Estimates for ideal, clean interfaces

{"formula": "interface between rhodium(111) and aluminum nitride (11−20) (wurtzite type)", "xc": "ML-predicted r2SCAN+rVV10", "remark": "this method failed its lab check", "work of separation [J/m²]": 2.5}